Surrogate-model predictions

Q: What does ML-estimated r2SCAN+rVV10 give for tantalum(111) (Im-3m) on a molybdenum disilicide (001) (I4/mmm) substrate?
A: The work of separation W_sep is 4.64 J m⁻².

Task: estimate the ML-estimated r2SCAN+rVV10 result for the interface between antimony(0001) and Pt-terminated PtCoO2(0001) (remark: this method has passed no lab check, and failed one on pairs that react).
Answer: work of separation W_sep 2.87 J m⁻²

Q: What does ML-estimated r2SCAN+rVV10 give for iron monostannide (0001) (P6/mmm) on a TmTl(111) (Pm-3m) substrate?
A: The work of separation W_sep is 2.7 J m⁻².

Task: estimate the ML-estimated r2SCAN+rVV10 result for ruthenium aluminide (110) (Pm-3m) on a Ca4As2O(001) (I4/mmm) substrate (remark: this method failed a lab check: work of separation).
Answer: work of separation W_sep 1.45 J m⁻²

Task: estimate the ML-estimated r2SCAN+rVV10 result for the interface between thallium(0001) and ditungsten boride (101) (remark: this method has passed no lab check, and failed one on pairs that react).
Answer: work of separation W_sep 2.03 J m⁻²

Q: What does ML-estimated r2SCAN+rVV10 give for cobalt(10-11) (P6_3/mmc) on a MgAu(110) (Pm-3m) substrate?
A: The work of separation W_sep is 2.89 J m⁻².

Q: What does ML-estimated r2SCAN+rVV10 give for Ta5N6(10-10) (P6_3/mcm) on a ditantalum nitride (10-10) (P-31m) substrate?
A: The work of separation W_sep is 5.01 J m⁻².

Q: What does ML-estimated r2SCAN+rVV10 give for lithium telluride (111) (Fm-3m) on a SrMg2As2(10-11) (P-3m1) substrate?
A: The work of separation W_sep is 0.71 J m⁻².

Q: What does ML-estimated r2SCAN+rVV10 give for Tl(0001) on ThO2(111) (fluorite structure) (remark: this method failed a lab check: a work of adhesion's change between two substrates)?
A: The work of separation W_sep is 0.44 J m⁻².

Q: What does ML-estimated r2SCAN+rVV10 give for the interface between copper(001) and ruthenium dioxide (110) (remark: this method has passed no lab check, and failed one on pairs that react)?
A: The work of separation W_sep is 2.05 J m⁻².

Q: What does ML-estimated r2SCAN+rVV10 give for VTc(111) (Pm-3m) on an Ag3Sn(001) (Pmmn) substrate?
A: The work of separation W_sep is 3.09 J m⁻².

Q: What does ML-estimated r2SCAN+rVV10 give for dititanium nitride (110) (P4_2/mnm) on a PdHg(110) (P4/mmm) substrate?
A: The work of separation W_sep is 3.24 J m⁻².